ML-DFT (r2SCAN) gives Al6IrRh5 in Immm a lowest plasmon energy of 20.6 eV.

ML-r2SCAN+U gives B2 Mn1 O24 P6 Sb2 in #148 an elastic constant C44 of 52.9 GPa.

ML-DFT (r2SCAN) predicts that SrPdRhO6 in P312 has an effective hole mass parallel to the ab plane of 3.4 m_0.

ML-DFT (r2SCAN) predicts that Ir1 Pd2 Zn3 in #65 has a hyperbolic bandwidth of 0.000 eV.